Machine-learning estimates, not calculations

ML-r²SCAN+rVV10 run on orthorhombic Mo2C (101) on cubic NaBr (110) (remark: this method failed a lab check: work of separation) finished: work of separation W_sep = 0.9 J/m2
ML-r²SCAN+rVV10 run on Cmc21 Sr2Nb2O7(010) on Pm-3m CsPbBr3(100) finished: work of separation W_sep = 0.5 J/m2
ML-r²SCAN+rVV10 run on Pm-3m VRh3(110) on I4/mmm Gd2BiO2(103) finished: work of separation W_sep = 2.5 J/m2
ML-r²SCAN+rVV10 run on rhombohedral Y2C (0001) on rhombohedral LaAlO3 (01-12) (remark: this method failed a lab check: work of separation) finished: work of separation W_sep = 1.3 J/m2
ML-r²SCAN+rVV10 run on I4/mmm In(101) on P63/mmc Hf(0001) finished: work of separation W_sep = 2.8 J/m2
ML-r²SCAN+rVV10 run on Au (111)/N-ended δ-MoN-structured MoN (11−20) stack (remark: this method has passed no lab check, and failed one on pairs that react) finished: work of separation W_sep = 0.8 J/m2
ML-r²SCAN+rVV10 run on cubic SrTl (100) on tetragonal AlInP2 (001) [zincblende (100)] (remark: this method failed a lab check: work of separation) finished: work of separation W_sep = 1.7 J/m2
ML-r²SCAN+rVV10 run on TiSi2 (021) (Cmcm) on hexagonal BaAg5 (11-21) finished: work of separation W_sep = 1.9 J/m2
ML-r²SCAN+rVV10 run on cubic AcH2 (110) on tetragonal Zr3Te (110) finished: work of separation W_sep = 2 J/m2
ML-r²SCAN+rVV10 run on hexagonal YSi2 (10-10) on orthorhombic TiGe2 (111) finished: work of separation W_sep = 1.8 J/m2
ML-r²SCAN+rVV10 run on tetragonal Hf3Te2 (001) on tetragonal Hf2Si (101) finished: work of separation W_sep = 1.2 J/m2
ML-r²SCAN+rVV10 run on cubic Pb (111) on hexagonal SrPd5 (11-21) finished: work of separation W_sep = 2.3 J/m2
ML-r²SCAN+rVV10 run on hexagonal V2AlC (0001) on SiO2 (001) (P41212) (remark: this method failed a lab check: work of separation) finished: work of separation W_sep = 2.9 J/m2
ML-r²SCAN+rVV10 run on tetragonal PdHg (110) on hexagonal LaGa2 (0001) finished: work of separation W_sep = 2.4 J/m2
ML-r²SCAN+rVV10 run on R-3m Bi3Se4(0001) on C2/m Sr2Ru3O10(100) finished: work of separation W_sep = 0.3 J/m2
ML-r²SCAN+rVV10 run on P63/mmc ZrNi3(10-10) on P-6m2 TaN(11-20) finished: work of separation W_sep = 4.6 J/m2
ML-r²SCAN+rVV10 run on cubic Rh (100) on cubic TbZn (111) finished: work of separation W_sep = 4.5 J/m2
ML-r²SCAN+rVV10 run on cubic Na (110) on cubic CoSi (110) finished: work of separation W_sep = 1.5 J/m2
ML-r²SCAN+rVV10 run on monoclinic BaO2H2 (001) on tetragonal CuGaSe2 (101) finished: work of separation W_sep = 0.7 J/m2
ML-r²SCAN+rVV10 run on tetragonal MoSi2 (001) on tetragonal CoSn2 (101) finished: work of separation W_sep = 2 J/m2
ML-r²SCAN+rVV10 run on P63/mmc Cd(10-11) on Fm-3m Pt(100) finished: work of separation W_sep = 3.7 J/m2
ML-r²SCAN+rVV10 run on rhombohedral FeBO3 (10-14) on tetragonal Ba2HfS4 (001) finished: work of separation W_sep = 0.6 J/m2
ML-r²SCAN+rVV10 run on cubic YP (100) on orthorhombic ZrSi (010) finished: work of separation W_sep = 1.2 J/m2
ML-r²SCAN+rVV10 run on Al(001) on HfC(001) (rock salt structure) (remark: this method has passed no lab check, and failed one on pairs that react) finished: work of separation W_sep = 2.2 J/m2
ML-r²SCAN+rVV10 run on rhombohedral Sr3V2O8 (0001) on orthorhombic LaGaO3 (110) finished: work of separation W_sep = 1.4 J/m2
ML-r²SCAN+rVV10 run on orthorhombic WP2 (111) on cubic BaF2 (111) (remark: this method failed a lab check: work of separation) finished: work of separation W_sep = 0.8 J/m2
ML-r²SCAN+rVV10 run on Cmc21 WP2(010) on P63mc ZnO(10-10) (remark: this method failed a lab check: work of separation) finished: work of separation W_sep = 1.4 J/m2
ML-r²SCAN+rVV10 run on cubic C (110) on tetragonal NdOBr (001) finished: work of separation W_sep = 0.2 J/m2
ML-r²SCAN+rVV10 run on RuAl (110)/TiAl-ended antiperovskite-structured Ti3AlN (001) stack (remark: this method has passed no lab check, and failed one on pairs that react) finished: work of separation W_sep = 4 J/m2
ML-r²SCAN+rVV10 run on Pbam Y4C5(110) on Pnma Pt3Ge2(100) finished: work of separation W_sep = 2.9 J/m2
ML-r²SCAN+rVV10 run on Fm-3m Ni(111) on I41/amd Mo2N(001) finished: work of separation W_sep = 3.8 J/m2
ML-r²SCAN+rVV10 run on cubic Cu3Au (110) on rhombohedral ZnPtF6 (01-12) (remark: this method failed a lab check: work of separation) finished: work of separation W_sep = 1.1 J/m2